ML-DFT-r2SCAN predicts that Co3Ni4 (I4/mmm, no. 139) has a shear wave velocity of 3.38 km s⁻¹.
ML-DFT-r2SCAN gives B4CaH16Yb (C2/m, no. 12) an energy separation between the two highest valence bands of 0.002 eV.